Neural-network predictions for real and hypothetical materials (not simulated directly)

ML-r2SCAN run on Al2In6CoNi3 (I4/mmm) finished: imaginary part of the relative permittivity at 633 nm = 25
ML-r2SCAN run on rhombohedral Ca3Er4O9 (R32) finished: elastic modulus c33 = 253 GPa
ML-r2SCAN shifted to the HSE06 gap run on cubic Ge7RuF32 (I-43m) finished: direct absorption onset at α = 10 μm⁻¹ = 6.7 eV
ML-r2SCAN run on tetragonal AgTm2O4 (P4/ncc) finished: B/G = 3.2
ML-r2SCAN run on cubic As2Co3IrSi2 (Pn-3m) finished: absolute value of the spin polarization at E_F = 40 %
ML-r2SCAN shifted to the HSE06 gap run on tetragonal Sr2LaYF8 (P4/mmm) finished: direct absorption onset at α = 10 μm⁻¹ = 2.6 eV
ML-r2SCAN run on cubic Ba2HoAsO6 (Fm-3m), calculated at 300 K finished: heat-capacity-weighted phonon–phonon linewidth in per cent of frequency = 1.5
ML-r2SCAN run on Mn3In4 (C2/m) (remark: probably metallic, and in good metals electrons carry most of the heat) finished: minimum lattice thermal conductivity κ_min = 0.58 W/(m K)
ML-r2SCAN run on monoclinic AlRh12N2 (C2/m) finished: elastic modulus c11 = 444 GPa
ML-r2SCAN run on Sr3CaLa3Ag2Ir2S (P-42m) finished: solar energy absorption of an opaque layer = 51 %
ML-r2SCAN+rVV10 run on triclinic Ge7H11SnN5O7 (P-1) finished: estimated direct band gap deformation potential ∂E_g,dir/∂ln V = 1.1 eV
ML-r2SCAN shifted to the HSE06 gap run on cubic Fr2YbAgF6 (Fm-3m) finished: η_max of an ideal 0.5 μm thick solar cell (direct transitions only) = 0 %